Within ML-r2SCAN+U and HSE06, FeAgRb₂F₆ (Fm3̄m) is found to have an ionic dielectric constant ε_ion of 5.7.